Within ML-r2SCAN, the neutral N vacancy in SrCuN (P4/mmm) (at the N-rich extreme) is found to have an E_f of 2.29 eV.
Within ML-r²SCAN+rVV10, amorphous TiPdCN (atomic ratio Ti:Pd:C:N = 28:15:48:9, 2.277 g/cm3) (remark: a learned potential made the glass) is found to have a Young's modulus E of 179 GPa.